Estimated by a model fitted to DFT

compound & method & work per unit area to separate the interface into two free surfaces [J m-2] \\
\hline
Fd-3m C(100) on F-43m InP(100) & surrogate r2SCAN+rVV10 & 3.2 \\
CoPt(001) with a V2AlC(0001) overlayer & surrogate r2SCAN+rVV10 & 5.5 \\